{"compound": "tetragonal Ga16Ge7SiSn8", "space_group": "P4mm, #99", "method": "ML-DFT-r2SCAN", "ħω_p [eV]": 2.89}
{"compound": "1L GaS on a CoSi2(110) electrode", "method": "ML-r2SCAN+rVV10 with HSE06 band edges", "remark": "this method failed a lab check", "barrier height ΦBn [eV]": 0.76}
{"compound": "orthorhombic CuGa4PdY2", "space_group": "Amm2, #38", "method": "ML-DFT-r2SCAN", "incompressibility [GPa]": 101}
{"compound": "cubic Bi3O6Y", "space_group": "Ia-3, #206", "system": "Vac_{O}, in the growth limit that most favours this defect", "method": "ML-r2SCAN with HSE06 band edges", "remark": "further charges may be stable", "formation energy ΔEf with the Fermi level at the center of the bandgap [eV]": 0.64}